## BSe (boron monoselenide) (C2/m, No. 12), (0 0 1) slab, from the bulk band edges
ML-r2SCAN results
ionization potential: 5.20 eV